Machine-learning estimates for known or invented materials

orthorhombic ScAsO4 (scandium arsenate) (space group Cmcm, no. 63), (1 1 1) surface, from the bulk band edges; ML-HSE06; ionization potential: 8.8 eV
(0 0 1) monoclinic BaAl4Se7 surface (space group C2/c, no. 15), from the bulk band edges; ML-HSE06; ionization potential: 6.1 eV
orthorhombic In2O3 (indium sesquioxide) (space group Pnma, no. 62), (1 0 1) surface, from the bulk band edges; ML-HSE06; ionization potential: 7.5 eV
Al2SnSe4 (space group Cccm), (010) surface, from the bulk band edges; ML-r2SCAN+rVV10; ionization potential: 5.4 eV
(1 0 0) cubic In7GeIrO8 surface (space group F-43m, no. 216), from the bulk band edges; ML-HSE06; ionization potential: 5.4 eV
rhombohedral AlBO3 (aluminum orthoborate) (space group R-3, no. 148), (10-14) surface, from the bulk band edges; ML-r²SCAN; ionization potential: 8.5 eV
AsSeF (space group P63/mmc), (0001) surface, from the bulk band edges; ML-HSE06; ionization potential: 6.2 eV
(1 0 1) tetragonal BaSiN2 surface (space group I-42d, no. 122), from the bulk band edges; ML-HSE06; ionization potential: 2.6 eV
MgS (space group F-43m), (110) surface, from the bulk band edges; ML-r2SCAN+rVV10; ionization potential: 6.8 eV
(1 1 0) tetragonal CsYbO2 surface (space group I41/amd, no. 141), from the bulk band edges; ML-r²SCAN; ionization potential: 2.9 eV
cubic HgTe (mercuric telluride) (space group F-43m, no. 216), (1 0 0) surface, from the bulk band edges; ML-r2SCAN+rVV10; ionization potential: 5.0 eV
(0 1 0) triclinic Ag2PdCdF8 surface (space group P-1, no. 2), from the bulk band edges; ML-r²SCAN; ionization potential: 7.0 eV
LaCaSbO (space group P4/nmm), (001) surface, from the bulk band edges; ML-HSE06; ionization potential: 3.6 eV
(1 0 0) monoclinic AgCr5S8 surface (space group P21/m, no. 11), from the bulk band edges; ML-r²SCAN; ionization potential: 5.4 eV
(1 0 -2) monoclinic CsUO2(SO3)Cl surface (space group P21/c, no. 14), from the bulk band edges; ML-HSE06; ionization potential: 7.6 eV
(20-21) trigonal GaAl3O6 surface (space group P321, no. 150), from the bulk band edges; ML-HSE06; ionization potential: 8.7 eV
(1 0 0) orthorhombic Co3OF5 surface (space group Pmn21, no. 31), from the bulk band edges; ML-HSE06; ionization potential: 7.8 eV
monoclinic K(H3PO4)(HSO4) (space group P21, no. 4), (0 0 1) surface, from the bulk band edges; ML-HSE06; ionization potential: 8.6 eV
Sr3Co(BO)3 (space group P63/m), (0001) surface, from the bulk band edges; ML-HSE06; ionization potential: 3.2 eV
LaCuTe2 (space group P3m1), (10-13) surface, from the bulk band edges; ML-HSE06; ionization potential: 5.0 eV
InGaP2 (space group I-42d), (110) surface, from the bulk band edges; ML-r²SCAN; ionization potential: 5.4 eV
(0 1 0) triclinic C12H14N4O8P2 surface (space group P-1, no. 2), from the bulk band edges; ML-r2SCAN+rVV10; ionization potential: 6.1 eV
(-1 1 1) triclinic Cs2Na2GeO4 surface (space group P-1, no. 2), from the bulk band edges; ML-r²SCAN; ionization potential: 3.4 eV
(01-14) trigonal NaSnP surface (space group P3m1, no. 156), from the bulk band edges; ML-r2SCAN+rVV10; ionization potential: 3.9 eV
(1 0 2) tetragonal K2ZnMo2O8 surface (space group P-4, no. 81), from the bulk band edges; ML-HSE06; ionization potential: 8.4 eV
(1 0 0) monoclinic Sr2ScNbO6 surface (space group C2/m, no. 12), from the bulk band edges; ML-HSE06; ionization potential: 7.1 eV
(0 0 1) monoclinic K2Ho4Cu4Se9 surface (space group C2/m, no. 12), from the bulk band edges; ML-r²SCAN (remark: 4f levels left out); ionization potential: 4.5 eV
Y(OH)3 (space group P63/m), (10-10) surface, from the bulk band edges; ML-HSE06; ionization potential: 6.6 eV
(0 0 1) monoclinic Na15Mg2Si5As3P10 surface (space group Pm, no. 6), from the bulk band edges; ML-r²SCAN; ionization potential: 3.0 eV
(0 1 0) monoclinic K3In3Pt2O10 surface (space group Cm, no. 8), from the bulk band edges; ML-r²SCAN; ionization potential: 4.7 eV
(0 1 0) monoclinic Mg2ZnS3 surface (space group Cc, no. 9), from the bulk band edges; ML-r2SCAN+rVV10; ionization potential: 6.7 eV
Na2Mg2NiF8 (space group Pbam), (010) surface, from the bulk band edges; ML-r²SCAN; ionization potential: 6.8 eV